ML estimates for real and hypothetical materials (not simulated directly):

ML-HSEsol run on NaAlTiSe4 (space group P-31m, No. 162) finished: predicted band gap = 0.81 eV
ML-HSE run on Na2ScZn2MoO4F7 (space group P21/c) finished: predicted band gap = 3.98 eV
ML-HSE run on GaSnF5(10-1) (space group C2/c, No. 15), from the bulk band edges finished: ionization potential (IP) = 7.56 eV
ML-HSE06 + spin-orbit coupling run on AlGaSb (Al fraction 0.375)/AlAsSb (Sb fraction 0.5) (substrate: In0.625Al0.375As(001)) (remark: this method failed a lab check) finished: conduction band offset ΔEc (positive if lower in Al0.375Ga0.625Sb) = -0.15 eV
ML-HSE06, on the structure from r²SCAN+U run on KBaGdW3O12 (space group C2, No. 5) finished: ion-clamped dielectric constant = 3.61
ML-r²SCAN run on Ca3Mn5Zn6Ge3N18 (space group R3, No. 146) finished: E_form = -0.42 eV per atom
ML-r²SCAN run on amorphous Fe40B17Al37Cr6 (remark: a learned potential made the glass) finished: ΔEf = -0.01 eV per atom
ML-r²SCAN+rVV10 with HSE06 band edges run on tetragonal AgInS2(101)/hexagonal MoSe2(0001) heterojunction finished: valence band offset ΔEv (positive if lower in MoSe2) = -0.58 eV
ML-HSE06 on a learned potential's paths run on HgCr2Se3S (space group Imm2), S migration by the vacancy mechanism, charge: -2, path: the easiest finished: barrier height for migration = 1.58 eV
ML-r²SCAN+rVV10 with HSE06 band edges run on cubic La2Sn2O7(100)/cubic CaS(100) heterojunction finished: valence band offset ΔEv (positive if lower in CaS) = -1.47 eV
ML-r²SCAN+rVV10 run on LiAgAl2Se4 (space group I-4) finished: bulk elastic modulus = 51.0 GPa
ML-r²SCAN run on LaPd3 on Ge(110) finished: interfacial energy = -0.01 J/m2
ML-r²SCAN with HSE06 band edges run on InP(001)/Fe3Ge interface (remark: this method failed a lab check) finished: n-type Schottky barrier = 0.34 eV
ML-r²SCAN+rVV10 run on amorphous Zr0.47Mg0.32Ti0.21O1.68 (remark: a learned potential made the glass) finished: elastic modulus = 132 GPa
ML-HSE06 on a learned potential's paths run on Sr3Ge2O7 (space group Cmcm, No. 63), O(i) migration, path: the easiest finished: barrier height for migration = 0.87 eV
ML-r²SCAN+rVV10 with HSE06 band edges run on cubic Cu(111)/cubic CdS(100) (remark: this method failed a lab check) finished: n-type Schottky barrier = 0.55 eV
ML-r²SCAN run on amorphous Nb57La18Cu17Y8 oxide (remark: a learned potential made the glass) finished: dielectric constant κ (static) = 22.7
ML-HSEsol run on ZnGa2HfS6 (space group P-31m, No. 162) finished: ion-clamped dielectric constant = 6.25
ML-r²SCAN+rVV10 run on Fm-3m VH2(111) on P63/m Nb3Se4(10-10) (remark: this method failed a lab check) finished: interfacial work of separation = 1.17 J/m2
ML-r²SCAN run on BiZrO4 (space group Cmmm, No. 65) finished: G = 70 GPa
ML-GGA-PBEsol run on YPtAu (space group I4mm, No. 107) finished: intrinsic resistivity at 300 K = 13.1 μΩ cm
ML-r²SCAN run on amorphous La67As17Ti16 oxide (remark: a learned potential made the glass) finished: formation energy E_f = -3.26 eV per atom
ML-r²SCAN with hybrid band edges run on a-Sm0.8Mg0.2O1.4 deposited on GaN (remark: a learned potential made the glass; this method failed a lab check; 4f levels left out) finished: conduction band offset (Sm0.8Mg0.2O1.4 relative to GaN) = 1.25 eV
ML-r²SCAN+rVV10 run on amorphous Zn67In17Sn16 oxide (remark: a learned potential made the glass) finished: ΔEf = -1.64 eV per atom